ML-r²SCAN+rVV10 predicts that CsAuF3 (I4/mmm) has a vibrational Helmholtz free energy at 1000 K of -430 meV/atom.